Machine-learning estimates, not calculations

diamond-cubic Ge, complex of In occupying one Ge site and the Ge interstitial at nearest-neighbour separation; ML-estimated HSE06; charge-neutral pair binding energy: 1.13 eV